Approximate values from a learned model for known or invented materials (not first-principles results):

Sr4SbPO (I4mm), Y on Sr's site, in the growth that favours it most / ML-r2SCAN+rVV10 with HSE06 band edges (remark: further charges may be stable) / ΔEf(q = -1) with the Fermi energy at the VBM 3.16 eV
Ba2Ca(BO3)2 (No. 12), Cl substituting for O, in the growth that favours it most / ML-r2SCAN with HSE06 band edges (remark: further charges may be stable) / ΔEf(q = -1) with the Fermi energy at the VBM 7.81 eV
Cu2HgSiSe3Sn (No. 8), Sn monovacancy, in the growth that favours it most / ML-r2SCAN with HSE06 band edges (remark: further charges may be stable) / ΔEf(q = -1) with the Fermi energy at the VBM 2.03 eV
AgGaTeS (No. 150), Y substituting for Te, in the growth that favours it most / ML-r2SCAN+rVV10 with HSE06 band edges (remark: further charges may be stable) / ΔEf(q = -1) with the Fermi energy at the VBM 3.95 eV
Ba2LaBiO6 (No. 12), Sn substituting for Bi, in the growth that favours it most / ML-r2SCAN with HSE06 band edges (remark: further charges may be stable) / ΔEf(q = -1) with the Fermi energy at the VBM 2.25 eV
CdMg4Te4Se (No. 44), Cu substituting for Mg, in the growth that favours it most / ML-r2SCAN+rVV10 with HSE06 band edges (remark: further charges may be stable) / ΔEf(q = -1) with the Fermi energy at the VBM 1.85 eV
Ca2PtRuSi2O10 (P-1), Ca vacancy, in the growth that favours it most / ML-r2SCAN with HSE06 band edges (remark: further charges may be stable) / ΔEf(q = -1) with the Fermi energy at the VBM 3.23 eV
ZnS (No. 216), Al substituting for Zn, in the growth that favours it most / ML-r2SCAN with HSE06 band edges (remark: further charges may be stable) / ΔEf(q = -1) with the Fermi energy at the VBM 5.17 eV
Bi2Se3 (No. 166), N substituting for Se, in the growth that favours it most / ML-r2SCAN+rVV10 with HSE06 band edges (remark: further charges may be stable) / ΔEf(q = -1) with the Fermi energy at the VBM 3.47 eV
Bi4(P2Se6)3 (No. 2), As substituting for Se, in the growth that favours it most / ML-r2SCAN+rVV10 with HSE06 band edges (remark: further charges may be stable) / ΔEf(q = -1) with the Fermi energy at the VBM 1.88 eV
GeP (No. 12), S substituting for P, in the growth that favours it most / ML-r2SCAN+rVV10 with HSE06 band edges (remark: further charges may be stable) / ΔEf(q = -1) with the Fermi energy at the VBM 2.33 eV
BiNbO4 (No. 15), C substituting for O, in the growth that favours it most / ML-r2SCAN with HSE06 band edges (remark: further charges may be stable) / ΔEf(q = -1) with the Fermi energy at the VBM 7.64 eV
Ba2PmSi2N5 (Cmcm), interstitial N, in the growth that favours it most / ML-r2SCAN with HSE06 band edges (remark: further charges may be stable) / ΔEf(q = -1) with the Fermi energy at the VBM 4.53 eV
SrSn3O4 (No. 6), Fe substituting for Sn, in the growth that favours it most / ML-r2SCAN+rVV10 with HSE06 band edges (remark: further charges may be stable) / ΔEf(q = -1) with the Fermi energy at the VBM 2.99 eV
Cs2BiV3O11 (No. 2), Bi monovacancy, in the growth that favours it most / ML-r2SCAN with HSE06 band edges (remark: further charges may be stable) / ΔEf(q = -1) with the Fermi energy at the VBM 7.37 eV
HfGeO4 (No. 65), Hf monovacancy, in the growth that favours it most / ML-r2SCAN with HSE06 band edges (remark: further charges may be stable) / ΔEf(q = -1) with the Fermi energy at the VBM 9.28 eV
In3AlN4 (No. 215), In self-interstitial, in the growth that favours it most / ML-r2SCAN with HSE06 band edges (remark: further charges may be stable) / ΔEf(q = -1) with the Fermi energy at the VBM 8.30 eV
GaAl2N3 (Cm), P on N's site, in the growth that favours it most / ML-r2SCAN with HSE06 band edges (remark: further charges may be stable) / ΔEf(q = -1) with the Fermi energy at the VBM 7.80 eV
Ba4Sn3O10 (I4/mmm), interstitial H, in the growth that favours it most / ML-r2SCAN with HSE06 band edges (remark: further charges may be stable) / ΔEf(q = -1) with the Fermi energy at the VBM 5.02 eV
LiCa3CoO6 (No. 167), O self-interstitial, in the growth that favours it most / ML-r2SCAN with HSE06 band edges (remark: further charges may be stable) / ΔEf(q = -1) with the Fermi energy at the VBM 4.46 eV
Pb2PoTe (Fd-3m), N on Te's site, in the growth that favours it most / ML-r2SCAN with HSE06 band edges (remark: further charges may be stable) / ΔEf(q = -1) with the Fermi energy at the VBM 3.43 eV
InAlO3 (No. 155), F substituting for O, in the growth that favours it most / ML-r2SCAN with HSE06 band edges (remark: further charges may be stable) / ΔEf(q = -1) with the Fermi energy at the VBM 6.37 eV
SnTe (Pnma), Sb on Te's site, in the growth that favours it most / ML-r2SCAN+rVV10 with HSE06 band edges (remark: further charges may be stable) / ΔEf(q = -1) with the Fermi energy at the VBM 0.55 eV
SrBe2N2 (No. 140), Li substituting for Be, in the growth that favours it most / ML-r2SCAN with HSE06 band edges (remark: further charges may be stable) / ΔEf(q = -1) with the Fermi energy at the VBM 2.76 eV
CaSi7P10 (No. 1), P monovacancy, in the growth that favours it most / ML-r2SCAN with HSE06 band edges (remark: further charges may be stable) / ΔEf(q = -1) with the Fermi energy at the VBM 2.79 eV
Sr2SiO4 (No. 33), Sb substituting for Si, in the growth that favours it most / ML-r2SCAN with HSE06 band edges (remark: further charges may be stable) / ΔEf(q = -1) with the Fermi energy at the VBM 5.25 eV
Ag2AlGaTe4 (I-4), Mg on Al's site, in the growth that favours it most / ML-r2SCAN+rVV10 with HSE06 band edges (remark: further charges may be stable) / ΔEf(q = -1) with the Fermi energy at the VBM 0.90 eV
BaSc2Te4 (Pnma), Sm on Ba's site, in the growth that favours it most / ML-r2SCAN+rVV10 with HSE06 band edges (remark: further charges may be stable) / ΔEf(q = -1) with the Fermi energy at the VBM 2.20 eV
Bi7Nb3O18 (No. 1), N substituting for O, in the growth that favours it most / ML-r2SCAN with HSE06 band edges (remark: further charges may be stable) / ΔEf(q = -1) with the Fermi energy at the VBM 4.51 eV
InAlP2 (No. 122), P-on-Al antisite defect, in the growth that favours it most / ML-r2SCAN with HSE06 band edges (remark: further charges may be stable) / ΔEf(q = -1) with the Fermi energy at the VBM 4.14 eV
Sr2ScInSb2O10 (No. 6), In monovacancy, in the growth that favours it most / ML-r2SCAN with HSE06 band edges (remark: further charges may be stable) / ΔEf(q = -1) with the Fermi energy at the VBM 6.55 eV
Zn4Se3S (P-43m), F on S's site, in the growth that favours it most / ML-r2SCAN with HSE06 band edges (remark: further charges may be stable) / ΔEf(q = -1) with the Fermi energy at the VBM 3.77 eV